# Estimates from a network trained on simulations for possibly hypothetical materials (not first-principles results)

With ML-r2SCAN+rVV10, we obtain for Y2SiO5(−111) with a Ni(111) overlayer (remark: this method failed a lab check) an ideal work of separation (W_sep) of 1.3 J/m².

With ML-r²SCAN, we obtain for orthorhombic ZnCu2BSe3Cl (010) (Pmn21) a specific surface energy of 0.2 J/m².